## MgGa4P4Se (space group #160), vacancy on the Se sublattice (V_Se), in the growth limit that most favours this defect
ML-r2SCAN with HSE06 band edges results
remark: further charges may be stable
defect formation energy with EF halfway between the VBM and CBM: 1.52 eV

## La3AlO6 (space group Cmc21), Sr on La's site, in the growth that favours it most
ML-r2SCAN with HSE06 band edges results
remark: further charges may be stable
defect formation energy with EF halfway between the VBM and CBM: -0.39 eV

## BeCN2 (space group #122), Al interstitial (Al_i), in the growth limit that most favours this defect
ML-r2SCAN with HSE06 band edges results
remark: further charges may be stable
defect formation energy with EF halfway between the VBM and CBM: 6.26 eV

## Ag2CdGeS4 (space group #31), Li-for-Cd substitution (Li_Cd), in the growth limit that most favours this defect
ML-r2SCAN with HSE06 band edges results
remark: further charges may be stable
defect formation energy with EF halfway between the VBM and CBM: 0.06 eV